Surrogate-model predictions

With ML-predicted r2SCAN+rVV10, we obtain for the In(101)–N-ended ε-Fe2N-type Ta2N(0001) interface (remark: this method has passed no lab check, and failed one on pairs that react) an interfacial cleavage energy of 1.13 J/m^2.
With ML-predicted r2SCAN+rVV10, we obtain for Pm-3m BaNbO3(100) on P4/nmm ZrS(001) a work of separation (WoS) of 0.99 J/m^2.